Machine-learning estimates, not calculations

{"formula": "Pt2Si3(0001) grown on Mg(10-10)", "xc": "estimated r²SCAN+rVV10", "interfacial work of separation [J m-2]": 2.28}
{"formula": "P-421c Pd4Se(100) on Pnma GeSe(001)", "xc": "estimated r²SCAN+rVV10", "remark": "this method failed a lab check: work of separation", "interfacial work of separation [J m-2]": 1.91}
{"formula": "Fm-3m Ag(111) on Pmmn Ag3Sn(100)", "xc": "estimated r²SCAN+rVV10", "interfacial work of separation [J m-2]": 2.13}
{"formula": "cubic ZnS(111)A grown on Bi2Te2S(0001)", "xc": "estimated r²SCAN+rVV10", "interfacial work of separation [J m-2]": 0.22}
{"formula": "CrO2(100) grown on Sr3V2O8(01-12)", "xc": "estimated r²SCAN+rVV10", "remark": "this method failed a lab check: work of separation", "interfacial work of separation [J m-2]": 0.99}
{"formula": "NiAl(110) grown on Ba2ZnAs2(110)", "xc": "estimated r²SCAN+rVV10", "remark": "this method failed a lab check: work of separation", "interfacial work of separation [J m-2]": 0.77}
{"formula": "P6222 NbGe2(0001) on I4/mmm In(101)", "xc": "estimated r²SCAN+rVV10", "interfacial work of separation [J m-2]": 1.69}
{"formula": "Ta2C(01-11) grown on Pd2Si(11-21)", "xc": "estimated r²SCAN+rVV10", "interfacial work of separation [J m-2]": 3.48}
{"formula": "Fm-3m Co2MnSn(100) on Fm-3m ThN(100)", "xc": "estimated r²SCAN+rVV10", "interfacial work of separation [J m-2]": 3.37}
{"formula": "ErMg(110) grown on CaMg2Bi2(0001)", "xc": "estimated r²SCAN+rVV10", "remark": "this method failed a lab check: work of separation", "interfacial work of separation [J m-2]": 1.34}
{"formula": "KHoS2(10-14) grown on MgO(100)", "xc": "estimated r²SCAN+rVV10", "interfacial work of separation [J m-2]": 0.56}
{"formula": "Be(0001) grown on CaSnF6(01-12)", "xc": "estimated r²SCAN+rVV10", "remark": "this method failed a lab check: work of separation", "interfacial work of separation [J m-2]": 0.63}
{"formula": "NbRh3(110) grown on LiBr(110)", "xc": "estimated r²SCAN+rVV10", "remark": "this method failed a lab check: work of separation", "interfacial work of separation [J m-2]": 1.09}
{"formula": "CuAlS2(110) grown on La2Zr2O7(110)", "xc": "estimated r²SCAN+rVV10", "interfacial work of separation [J m-2]": 0.98}
{"formula": "Fm-3m Al(100) on P4/nmm SmSF(001)", "xc": "estimated r²SCAN+rVV10", "remark": "this method failed a lab check: work of separation", "interfacial work of separation [J m-2]": 1.01}
{"formula": "cubic ZrO2(110) grown on KrF2(112)", "xc": "estimated r²SCAN+rVV10", "interfacial work of separation [J m-2]": 0.84}
{"formula": "NbTe2(20-1) grown on Sr2Sn(100)", "xc": "estimated r²SCAN+rVV10", "remark": "this method failed a lab check: work of separation", "interfacial work of separation [J m-2]": 1}
{"formula": "Nb(110) grown on FePt(101)", "xc": "estimated r²SCAN+rVV10", "interfacial work of separation [J m-2]": 4.55}
{"formula": "Hf(0001) grown on FeS2(100)", "xc": "estimated r²SCAN+rVV10", "remark": "this method failed a lab check: work of separation", "interfacial work of separation [J m-2]": 3.34}
{"formula": "IrGe(011) grown on Ta2C(0001)", "xc": "estimated r²SCAN+rVV10", "interfacial work of separation [J m-2]": 4.27}
{"formula": "Ta2C(0001) grown on WO3(001)", "xc": "estimated r²SCAN+rVV10", "remark": "this method failed a lab check: work of separation", "interfacial work of separation [J m-2]": 2.59}
{"formula": "WSi2(001) grown on Pd13Te3(100)", "xc": "estimated r²SCAN+rVV10", "interfacial work of separation [J m-2]": 3.94}
{"formula": "CaZnF4(101) grown on CaBr2(110)", "xc": "estimated r²SCAN+rVV10", "interfacial work of separation [J m-2]": 0.68}
{"formula": "Fm-3m DyH2(110) on C2/c LiTa3O8(110)", "xc": "estimated r²SCAN+rVV10", "remark": "this method failed a lab check: work of separation", "interfacial work of separation [J m-2]": 1.71}